Crystal & Symmetry & Theory & Result \\
\hline
MgNb$_4$Te & Amm2 & ML-r2SCAN & ρλ along the worst axis 28.9 ×10⁻¹⁶ Ω m² \\
SmVO4 & Pmmm & ML-r2SCAN & F$_{vib}$(100 K) 68.9 meV/atom \\
VCrB$_3$ & Cmcm & ML-r2SCAN & interband ε$_2$ at 1.25 eV 38.1 \\
Ra(PF$_6$)Cl & R3m & ML-r2SCAN & spacing of the two lowest CBs 1.58 eV \\